Neural-network predictions for materials that may not exist:

Fm-3m NaBr(110) on F-43m ScPdSb(100) by ML-r2SCAN+rVV10 with HSE06 band edges => valence-band edge of NaBr above that of ScPdSb -4.64 eV
F-43m InAs(100) on R-3m Sr3V2O8(01-12) by ML-r2SCAN+rVV10 with HSE06 band edges => valence-band edge of InAs above that of Sr3V2O8 3.81 eV
LaInO3(100)/WSe2(0001) stack by ML-r2SCAN+rVV10 with HSE06 band edges => valence-band edge of LaInO3 above that of WSe2 -1.67 eV
MgPdF6(01-12)/AgAlO2(10-10) stack by ML-r2SCAN+rVV10 with HSE06 band edges => valence-band edge of MgPdF6 above that of AgAlO2 -2.89 eV
SiS2(100)/SrS(100) stack, fit 2 by ML-r2SCAN+rVV10 with HSE06 band edges => valence-band edge of SiS2 above that of SrS -1.81 eV
cubic CuI(110)/PrSF(001) stack by ML-r2SCAN+rVV10 with HSE06 band edges (remark: 4f levels left out) => valence-band edge of CuI above that of PrSF 1.61 eV
PbS(100)/ferroelectric orthorhombic HfO2(110) stack by ML-r2SCAN+rVV10 with HSE06 band edges => valence-band edge of PbS above that of HfO2 2.97 eV
Ba2PbO4(001)/NiFe2O4(100) [spinel (110)] stack by ML-r2SCAN+rVV10 with HSE06 band edges => valence-band edge of Ba2PbO4 above that of NiFe2O4 -0.57 eV
SrTe(100)/CuAlSe2(101) stack by ML-r2SCAN+rVV10 with HSE06 band edges => valence-band edge of SrTe above that of CuAlSe2 0.21 eV
SrTiO3(100)/BaSnO3(100) stack by ML-r2SCAN+rVV10 with HSE06 band edges => valence-band edge of SrTiO3 above that of BaSnO3 0.42 eV
InS(010)/rhombohedral LaAlO3(01-12) stack by ML-r2SCAN+rVV10 with HSE06 band edges => valence-band edge of InS above that of LaAlO3 1.29 eV
KF(100)/rhombohedral LaAlO3(10-14) stack by ML-r2SCAN+rVV10 with HSE06 band edges => valence-band edge of KF above that of LaAlO3 -2.59 eV
Fd-3m CoAl2O4(110) on Cmcm CaSO4(001), fit 2 by ML-r2SCAN+rVV10 with HSE06 band edges => valence-band edge of CoAl2O4 above that of CaSO4 2.06 eV
P4/mbm KAlF4(001) on Pnna GeAsSe(001) by ML-r2SCAN+rVV10 with HSE06 band edges => valence-band edge of KAlF4 above that of GeAsSe -2.28 eV
BiCuS2(001)/LaOBr(001) stack by ML-r2SCAN+rVV10 with HSE06 band edges => valence-band edge of BiCuS2 above that of LaOBr 1.70 eV
Se(10-10)/KCl(100) stack by ML-r2SCAN+rVV10 with HSE06 band edges => valence-band edge of Se above that of KCl 2.04 eV
Se(10-10)/HgI2(001) stack by ML-r2SCAN+rVV10 with HSE06 band edges => valence-band edge of Se above that of HgI2 0.86 eV
InGaSb2(100) [zincblende (110)]/rhombohedral LaAlO3(11-20) stack by ML-r2SCAN+rVV10 with HSE06 band edges => valence-band edge of InGaSb2 above that of LaAlO3 3.64 eV
P-4m2 InGaAs2(100) [zincblende (110)] on Fm-3m NaBr(100) by ML-r2SCAN+rVV10 with HSE06 band edges => valence-band edge of InGaAs2 above that of NaBr 2.54 eV
ThNiSn(110)/HgI2(001) stack by ML-r2SCAN+rVV10 with HSE06 band edges => valence-band edge of ThNiSn above that of HgI2 1.33 eV
TeO2(110)/BiInO3(010) stack by ML-r2SCAN+rVV10 with HSE06 band edges => valence-band edge of TeO2 above that of BiInO3 -0.05 eV
MnTiO3(10-14)/NiO(100) stack by ML-r2SCAN+rVV10 with HSE06 band edges => valence-band edge of MnTiO3 above that of NiO 0.10 eV
CaO(100)/AgInS2(101) stack by ML-r2SCAN+rVV10 with HSE06 band edges => valence-band edge of CaO above that of AgInS2 -0.71 eV
NaErS2(0001)/BaZrN2(001) stack by ML-r2SCAN+rVV10 with HSE06 band edges (remark: 4f levels left out) => valence-band edge of NaErS2 above that of BaZrN2 -1.61 eV